Machine-learning estimates, not calculations

{"compound": "ZnSe", "space_group": "F-43m", "system": "Pd migration by the interstitial mechanism, zinc-blende, charge 0", "method": "ML-predicted DFT-r2SCAN", "migration barrier [eV]": 0.43}
{"compound": "4H-silicon carbide", "space_group": "P6_3mc", "system": "Pd_{Si}–P_{C} center", "method": "ML-DFT-HSE06", "E_bind ((P_{C}–Pd_{Si})^- from P_{C}^+ + Pd_{Si}^2-, energy released on pairing) [eV]": 1.48}
{"compound": "diamond cubic silicon", "space_group": "Fd-3m", "system": "Zn_{Si}–Au_{Si} center", "method": "estimated DFT-HSE06", "remark": "shallow levels aren't counted", "ε(0/+) − Ev [eV]": 0.14}
{"compound": "carbon (C)", "space_group": "Fd-3m", "system": "Ge_{C}–Ga_{C} center", "method": "ML-predicted DFT-HSE06", "E_bind (p-type limit, EF = Ev, energy released on pairing) [eV]": 1.36}
{"compound": "rock salt magnesium oxide", "system": "Nb_{Mg}–Ca_{Mg} center", "method": "ML-predicted DFT-HSE06", "E_bind ((Ca_{Mg}–Nb_{Mg})^3+ from Ca_{Mg}^0 + Nb_{Mg}^3+, energy released on pairing) [eV]": 0.02}
{"compound": "hafnium oxide (HfO2)", "space_group": "Pca2_1", "system": "Ti_{Hf}–Nb_{Hf} center", "method": "ML-estimated DFT-HSE06", "remark": "shallow levels aren't counted", "ε(−/0) − Ev [eV]": 3.99}
{"compound": "rutile tin dioxide", "space_group": "P4_2/mnm", "system": "Y_{Sn}–Sc_{Sn} center", "method": "estimated DFT-HSE06", "remark": "shallow levels aren't counted", "ε(2−/−) − Ev [eV]": 1.61}
{"compound": "bixbyite scandium oxide", "space_group": "Ia-3", "system": "Pt hopping between interstitial positions, q = +2", "method": "ML-predicted DFT-r2SCAN", "migration barrier [eV]": 1.78}